Estimates only: a machine-learned model predicted what each named method would give, and no value below is a calculation or measurement. Some random noise has been added.

If you need the segregation energy (best interface site versus semiconductor bulk, negative values favour pile-up) for the Hf3Rh5/Ge(001) heterointerface hosting an interstitial Ru atom (remark: an idealized interface), ML-r2SCAN gives -2.6 eV.
The short answer is that the ML-r2SCAN segregation energy (energy change on moving the dopant from inside the semiconductor to its most stable interface site) for substitutional Bi at an interface site in the ReSi/Si(111) stack (remark: an idealized interface) is -1.41 eV.
Within ML-r2SCAN, the segregation energy (negative when the best interface site is more stable than a site inside the semiconductor) for the amorphous SiO1.22N0.52/Si(001) heterointerface hosting Ga on a host lattice site (remark: an idealized interface; a learned potential made the glass) comes to 0.4 eV.
Method: ML-r2SCAN; property: interfacial dopant segregation energy; structure: RuO2 on Si(001) with B occupying one Si site at the interface (remark: an idealized interface); value: -1.0 eV.
The ML-r2SCAN data give the segregation energy per dopant atom for the Ag_i defect at the junction of Mo (bcc) and Si(111) (remark: an idealized interface) as -1.90 eV.
The ML-r2SCAN segregation energy (negative when the best interface site is more stable than a site inside the semiconductor) for a single B interstitial at the Pt2Si/Si(110) interface (remark: an idealized interface) is -2.5 eV.
If you need the bulk-to-interface transfer energy (dopant energy at the best interface site minus that in the semiconductor) for a single S interstitial at the interface of TiCr2 on Si(111) (remark: an idealized interface), ML-r2SCAN gives -1.44 eV.
We report the ML-r2SCAN segregation energy per atom (most stable interface position minus a position inside the semiconductor) for Y2In on SiGe(001) with interstitial Zn at the interface (remark: an idealized interface) as -2.6 eV.
With the ML-r2SCAN functional, the segregation energy per dopant atom for the Al_i defect at an interface site in the ScAl3/Si(110) stack (remark: an idealized interface) works out to -3.11 eV.
ML-r2SCAN segregation energy (best interface site versus semiconductor bulk, negative values favour pile-up) for Ga occupying one Si site at the interface of Si(110) with an overlayer of EuSi2 (ThSi2 type) (remark: an idealized interface): -1.02 eV.
